Calculated results with some random noise added

Crystal & Symmetry & System & Method & Remark & Result \\
\hline
sapphire (Al2O3) & - & C atom occupying an Al site next to a Cl atom occupying an O site & approximate HSE06 & C_Al–Cl_O can rearrange into a lower defect & ε(+2/+1) − E_V 4.02 eV \\
α-quartz SiO2 & P3221 & nearest-neighbor pair of Ge replacing a Si atom and an As_Si substitution & approximate HSE06 & - & +1/-1 thermodynamic level (from VBM) 4.85 eV \\
HfO2 & Pca21 & Zr on Hf's site next to a vacancy of O & approximate HSE06 & - & E(-1/-2) − E_VBM 5.27 eV \\
wurtzite GaN & P63mc & nearest-neighbor pair of P in place of one N atom and C substituting for Ga & approximate HSE06 & C_Ga–P_N(+1) can rearrange into a lower defect; C_Ga–P_N can rearrange into a lower defect; at or just beyond a band edge in HSE06 & thermodynamic +1/0 level above the valence band 3.13 eV \\